ML-r²SCAN predicts that Zr2GaCoCuAsC (P4mm) has an rms Fermi velocity ⟨v_F²⟩^(1/2) of 3.73 ×10⁵ m/s. ML-r²SCAN gives MnScGaS4 (Pnma) (at 300 K) a lattice thermal conductivity at a crystallite size of 100 nm of 1.95 W/(m·K). ML-r2SCAN+rVV10 predicts that Be<sub>2</sub>ZnCdTe<sub>4</sub> (P-1) has an effective electron mass in the c direction of 0.56 m₀. ML-r²SCAN gives IrAuGa (P-6m2) a mean atomic volume of 15.9 Å³ per atom. ML-r²SCAN predicts that NbAu<sub>4</sub>Zn (P3<sub>2</sub>21) has an absorptive part of the interband relative permittivity at 0.75 eV of 50.0. ML-r2SCAN shifted to the HSE06 gap predicts that CsTlZrF<sub>6</sub> (P312) has a 589 nm refractive index of 1.52. ML-r²SCAN predicts that SiAu<sub>3</sub> (P4/mmm) has a lightness in the CIE L*a*b* color space of 83.0. ML-r2SCAN+rVV10 with HSE06 band edges predicts that interstitial S (S<sub>i</sub>) in BiPS<sub>4</sub> (P-1) (defect formation energy minimized over growth conditions) (remark: further charges may be stable) has an E<sub>f</sub>(q = +1, E<sub>F</sub> = E<sub>VBM</sub>) of 0.21 eV. ML-r2SCAN+rVV10 and r2SCAN predicts that Ca<sub>3</sub>Sb<sub>2</sub>Te<sub>2</sub>S<sub>4</sub> (R-3m) has a hole Fröhlich coupling constant of 2.00. ML-r²SCAN gives LaMgTiPt<sub>2</sub> (I-4m2) a lowest plasmon frequency of 11.8 eV. ML-r²SCAN predicts that TiRhZn<sub>2</sub> (Pnma) has a universal anisotropy of 0.34. ML-r²SCAN predicts that NiMn<sub>2</sub>C (P6<sub>3</sub>/mmc) has an absorptive part of the interband relative permittivity at 1 eV of 38.5.